# Properties predicted by machine learning

ZnGe₂P₂ (P2, No. 3) by ML-r2SCAN+rVV10 -> predicted least direct gap slope with log volume -0.98 eV
HfSi₂(101)/Mo(110) interface by ML-r2SCAN+rVV10 (remark: this method failed a lab check) -> work of adhesion (at most twice the metal's surface energy) 4.14 J/m²
MnFe₂ (I4/mmm, No. 139) by ML-r2SCAN -> lowest plasma frequency 1.97 eV
La2Ga3Al5 (P-4m2) by ML-r2SCAN -> absorption of a small sphere in water (700 to 1350 nm) 3.85 μm²/μm³
BaCdP₂O₇ (Pnma, No. 62) by ML-r2SCAN -> minimum lattice thermal conductivity 0.97 W/(m K)
ZrIr₂ deposited on AlGaN₂(0001) by ML-r2SCAN with HSE06 band edges (remark: this method failed a lab check) -> hole barrier 2.43 eV
CaAuAl₂Ru (Imm2, No. 44) by ML-r2SCAN -> highest plasma frequency 4.80 eV
Sc₆Zn₂Ga (Immm, No. 71) by ML-r2SCAN -> lowest plasma frequency 1.26 eV
HfZr₂WRh₂Al₃ (Amm2, No. 38) by ML-r2SCAN -> bulk over shear modulus 2.62
Y₂Ni₂Al₃ (C2/m, No. 12) by ML-r2SCAN -> interband ε2 (0.75 eV) 43.2
MgS0.5625Se0.4375/InAs0.125P0.875 on GaAs(001) by ML-HSE06 with spin–orbit coupling -> predicted second layer's gap 1.28 eV
Cu₄Au₅In (P4/mmm, No. 123) by ML-r2SCAN -> interband ε2 (0.5 eV) 90